Surrogate-model predictions

ThSe (100)/LaYO3 (100) was studied in ML-estimated r²SCAN+rVV10 (remark: this method failed a lab check: work of separation), where its interfacial work of separation equals 1.1 J/m^2.

a Sr (001)/Ti5Si3 (10−10) stack was studied in ML-estimated r²SCAN+rVV10 (remark: this method has passed no lab check, and failed one on pairs that react), where its interfacial work of separation equals 1.74 J/m^2.

Within ML-estimated r²SCAN+rVV10, a Ti (0001)/RhSi (110) stack (remark: this method has passed no lab check, and failed one on pairs that react) is found to have an interfacial work of separation of 4.28 J/m^2.

Amm2 KNbO3(100) on P4/nmm PrOCl(001) was studied in ML-estimated r²SCAN+rVV10, where its interfacial work of separation equals 0.33 J/m^2.

Within ML-estimated r²SCAN+rVV10, Ir (100)/TlBr (110) (remark: this method failed a lab check: work of separation) is found to have an interfacial work of separation of 1.31 J/m^2.

C2/m CoGe(100) on I4/mmm Sr2TiO4(001) was studied in ML-estimated r²SCAN+rVV10 (remark: this method failed a lab check: work of separation), where its interfacial work of separation equals 1.24 J/m^2.

Sr3V2O8 (0001)/SiO2 (101) (P41212) was studied in ML-estimated r²SCAN+rVV10, where its interfacial work of separation equals 2.32 J/m^2.

Within ML-estimated r²SCAN+rVV10, NaBiO3 (0001)/CaCO3 (10-14) is found to have an interfacial work of separation of 0.55 J/m^2.

Within ML-estimated r²SCAN+rVV10, Be (0001)/TiSi2 (111) (Fddd) is found to have an interfacial work of separation of 1.95 J/m^2.

Within ML-estimated r²SCAN+rVV10, Ag (110)/BiOI (001) (remark: this method failed a lab check: work of separation) is found to have an interfacial work of separation of 0.53 J/m^2.

C2/m CuAl(10-1) on R-3m KTbS2(10-11) was studied in ML-estimated r²SCAN+rVV10 (remark: this method failed a lab check: work of separation), where its interfacial work of separation equals 0.94 J/m^2.

a Ta (110)/tungsten carbide-structured TaN (10−10) stack was studied in ML-estimated r²SCAN+rVV10 (remark: this method has passed no lab check, and failed one on pairs that react), where its interfacial work of separation equals 4.15 J/m^2.